Ca₃AgO₃ (P1̄)
functional: ML-r2SCAN
electron effective mass: 1.01 electron masses

K₃Tl(SO₄)₂ (P3̄m1)
functional: ML-r2SCAN
electron effective mass: 1.19 electron masses

Tl₂Ga₄Te₉ (P4/m)
functional: ML-r2SCAN
electron effective mass: 0.36 electron masses

Tl₂Ce₂PaS₆ (Cc)
functional: ML-r2SCAN+rVV10
electron effective mass: 14.5 electron masses

Ag₂Ga₂S₃Se (C2)
functional: ML-r2SCAN+rVV10
electron effective mass: 0.173 electron masses

C₇H₇NO₅S (P1̄)
functional: ML-r2SCAN+rVV10
electron effective mass: 6.5 electron masses

Sr(XeF₂)₃(SbF₆)₂ (R3)
functional: ML-r2SCAN+rVV10
electron effective mass: 2.29 electron masses

RaBi₂Ta₂O₉ (I4/mmm)
functional: ML-r2SCAN, without spin-orbit coupling, over all directions
electron effective mass: 0.46 electron masses

CaSbS₂I (C2/m)
functional: ML-r2SCAN+rVV10
electron effective mass: 0.43 electron masses

ordered PbSe₀.₅S₀.₅ (P2₁/m)
functional: ML-r2SCAN+rVV10
electron effective mass: 0.232 electron masses

LiKGa2F8 (P-3)
functional: ML-r2SCAN+rVV10
electron effective mass: 0.64 electron masses

SrCdCl₄ (I4̄m2)
functional: ML-r2SCAN+rVV10
electron effective mass: 0.47 electron masses

C4O2SeCl4 (Pmm2)
functional: ML-r2SCAN+rVV10
electron effective mass: 2.9 electron masses

InGa₂N₃ (Imm2)
functional: ML-r2SCAN+rVV10
electron effective mass: 0.123 electron masses

N₇H₆BFO₂ (Pbcn)
functional: ML-r2SCAN+rVV10
electron effective mass: 9.3 electron masses

SrEr₂S₄ (Pnma)
functional: ML-r2SCAN
electron effective mass: 0.52 electron masses

NaSbO₃ (P4/mbm)
functional: ML-r2SCAN
electron effective mass: 0.29 electron masses

Ba₂CuPO (P2₁/m)
functional: ML-r2SCAN
electron effective mass: 0.73 electron masses

NaMn(SCN)₃·3H₂O (P3̄)
functional: ML-r2SCAN+rVV10
electron effective mass: 5.3 electron masses

TlWO3Cl (P21/m)
functional: ML-r2SCAN
electron effective mass: 2.50 electron masses

Be₅O₅H (Cm)
functional: ML-r2SCAN
electron effective mass: 1.27 electron masses

NaLiMnSe₂ (P3m1)
functional: ML-r2SCAN
electron effective mass: 2.58 electron masses

MgIn2GeP4 (Pmn21)
functional: ML-HSE06 with spin-orbit coupling where it matters, over all directions
electron effective mass: 0.206 electron masses

FrAg₂Sb (Pmmn)
functional: ML-r2SCAN+rVV10
electron effective mass: 0.28 electron masses

Ga3GeHfN3 (Pm)
functional: ML-r2SCAN, without spin-orbit coupling, over all directions
electron effective mass: 0.32 electron masses

Rb₃NaTl₂Br₆ (Pca2₁)
functional: ML-r2SCAN+rVV10
electron effective mass: 0.77 electron masses

Si₂BAs (I2₁2₁2₁)
functional: ML-r2SCAN
electron effective mass: 0.29 electron masses

Ba₉Zr₂(N₃)N₉ (P1̄)
functional: ML-r2SCAN
electron effective mass: 3.5 electron masses

Cs₂TiSF₄ (Cmcm)
functional: ML-r2SCAN
electron effective mass: 9.6 electron masses

Ta15TiIn3O44 (P312)
functional: ML-r2SCAN
electron effective mass: 1.79 electron masses

Ag₃SnGe₃SiP₆ (I222)
functional: ML-r2SCAN+rVV10
electron effective mass: 0.34 electron masses

Al3Sn7RuBr14 (C2/c)
functional: ML-r2SCAN+rVV10
electron effective mass: 2.77 electron masses